Estimated by a model fitted to DFT

ML-estimated r2SCAN+rVV10 run on cubic PdSb2(100)/cubic Pd3Sn(100) stack finished: work of separation per unit area = 2.66 J m-2
ML-estimated r2SCAN+rVV10 run on cubic Al(100)/tetragonal ZnIn2Te4(001) stack (remark: this method failed a lab check: work of separation) finished: work of separation per unit area = 0.75 J m-2